Machine-learning estimates for possibly hypothetical materials.

Cs12Hg11SnSb12S36 (11-1) surface (Cm, no. 8) / ML-r²SCAN / surface energy 0.17 J/m²
amorphous Si65Zr28Al7 oxynitride with 47% N / ML-r2SCAN+rVV10 (remark: a learned potential made the glass) / formation energy -2.20 eV/atom
C9H15NO2 (100) surface (P1, no. 1) / ML-r²SCAN / ionization potential 5.31 eV
tetragonal InGaP2(112) [zincblende (110)] covered by fcc Au(111) / ML-r2SCAN+rVV10 with HSE06 band edges (remark: this method failed a lab check) / electron barrier 0.99 eV
ZnSrTe2 (Pna21), (010) surface / ML-r2SCAN+rVV10 / ionization potential 5.05 eV
K3GaPb2Br9 (P-1, no. 2) / ML-r2SCAN+rVV10 (remark: without LO-TO splitting) / top optical phonon 213 cm⁻¹
Sc2B3N5 (110) surface (Imm2, no. 44) / ML-r²SCAN / surface energy 1.26 J/m²
Ta2Co2GaAs (I-42d, no. 122), Vac_Co center / ML-r2SCAN+rVV10 with HSE06 band edges (remark: further charges may be stable) / transition level above valence band (0/-1) 1.36 eV